Estimated by a model fitted to DFT

Compound & Theory & Interface separation energy [J/m^2] \\
\hline
orthorhombic ZrSi2(010) deposited on orthorhombic CoB(001) & ML-estimated r²SCAN+rVV10 & 4.17 \\